Surrogate-model predictions

At the ML-predicted HSE level, the Na–Cl complex (Naᵢ–Cl_Si) in 4H-silicon carbide shows a pair binding energy (Cl_Si′ + Naᵢ• ⇌ (Cl_Si-Naᵢ)×, > 0 is attractive) of 1.48 eV.